At the ML-r2SCAN level, Zr6CoC4 (Cmcm) shows a resistivity times mean free path of 32.5 ×10⁻¹⁶ Ω m².
At the ML-r2SCAN level, intermetallic LaAgIn (#189) shows a resistivity times mean free path of 27.7 ×10⁻¹⁶ Ω m².
According to ML-r2SCAN, intermetallic LaAu<sub>6</sub>Al (#12) has a resistivity times mean free path of 18.9 ×10⁻¹⁶ Ω m².
At the ML-r2SCAN level, intermetallic Ta<sub>9</sub>Al<sub>2</sub>Mo<sub>3</sub>Pt<sub>2</sub> (#99) shows a resistivity times mean free path of 18.4 ×10⁻¹⁶ Ω m².